Gd5H7ZnBr2N3O3 in P-1 was studied in ML-r2SCAN+rVV10, where its Poisson ratio equals 0.302.
Within ML-r²SCAN, Ir4PtAl5 in P4/mmm is found to have a Poisson ratio of 0.302.
Within ML-r²SCAN, NiCu2Al3 in P-3m1 is found to have a Poisson ratio of 0.302.
Within ML-r²SCAN, Cu14AgIr in Amm2 is found to have a Poisson ratio of 0.356.
Within ML-r²SCAN, Ho3Zn2Ge6Au4 in P4/mmm is found to have a Poisson ratio of 0.372.
Ba2WIr3 in P63/mmc was studied in ML-r²SCAN, where its Poisson ratio equals 0.352.
Within ML-r²SCAN, Sn5As4S in I4/mmm is found to have a Poisson ratio of 0.271.
C16H14N2O in P21/m was studied in ML-r²SCAN, where its Poisson ratio equals 0.312.
Ti3Ir3Al2 in R3m was studied in ML-r²SCAN, where its Poisson ratio equals 0.262.
K5TcO4F2 in Amm2 was studied in ML-r²SCAN, where its Poisson ratio equals 0.315.
Within ML-r²SCAN, Na5NiAg9 in R-3m is found to have a Poisson ratio of 0.335.
Er3NiSi3 in C2/m was studied in ML-r²SCAN, where its Poisson ratio equals 0.225.